Approximate values from a learned model for materials that may not exist (not calculations):

(010) SrCaCuO₃ surface [C2/m], from the bulk band edges by ML-HSE → ionisation energy 4.9 eV